{"formula": "monolayer GeSe on Cd(0001)", "xc": "ML-r²SCAN+rVV10", "unrelaxed work of adhesion [J m⁻²]": 0.55}